Rough figures, taken from calculations and perturbed at random.

For reference, the approximate r²SCAN+rVV10 work of interfacial separation for P4/mmm TiAl(110) on R-3m KErS2(0001) (remark: this method failed a lab check: work of separation) is 0.1 J/m2.
Result for a tetragonal copper aluminum diselenide (110)/rhombohedral barium orthovanadate (01-12) junction, approximate r²SCAN+rVV10 level, work of interfacial separation: 1.03 J/m2.
Approximate r²SCAN+rVV10 | an orthorhombic palladium monogermanide (011)/cubic V₃Sn(111) junction | work of interfacial separation | 3.82 J/m2
At the approximate r²SCAN+rVV10 level, the work of interfacial separation for P4/mmm NbIr(100) on P4/nmm BiOF(001) (remark: this method failed a lab check: work of separation) is 2.34 J/m2.
The approximate r²SCAN+rVV10 value of the work of interfacial separation for a cubic VIr₃(111)/cubic ZrRh₃(111) junction is 5.59 J/m2.
For titanium nitride (001)/scheelite-structured calcium tungstate (001) (remark: this method failed a lab check: a work of adhesion's change between two substrates), approximate r²SCAN+rVV10 gives the work of separation (WoS) as about 0.31 J/m2.
Based on approximate r²SCAN+rVV10, the work of interfacial separation for a cubic TmMg(100)/cubic potassium hydride (100) junction (remark: this method failed a lab check: work of separation) is estimated at 0.60 J/m2.
The short answer is that the approximate r²SCAN+rVV10 work of interfacial separation for a 6H silicon carbide (0001)B/monoclinic vanadium pentoxide (001) junction is 1.9 J/m2.
The approximate r²SCAN+rVV10 value of the work of separation (WoS) for potassium(110)/C40-structured niobium disilicide (11−21) is about 0.83 J/m2.
[approximate r²SCAN+rVV10] The work of interfacial separation for I4/mmm TiAl3(001) on P-3m1 Mg3Sb2(0001) (remark: this method failed a lab check: work of separation) is 2.55 J/m2.
The approximate r²SCAN+rVV10 work of interfacial separation for a cubic magnesium aluminate (110)/trigonal silicon nitride (10-10) junction is about 3.3 J/m2.
Going by approximate r²SCAN+rVV10, the work of separation (WoS) for cadmium(0001)/TiAl-terminated antiperovskite-structured Ti₃AlN(001) should be 1.60 J/m2.
With the approximate r²SCAN+rVV10 functional, the work of interfacial separation for an orthorhombic bismuth oxysulfide (110)/orthorhombic Cd₂GeAs₄(100) junction works out to about 0.46 J/m2.
